Output of a DFT surrogate:

CeZrRh2 in Cmcm, No. 63 by ML-DFT (r2SCAN) -> Re εr at 633 nm wavelength 1.7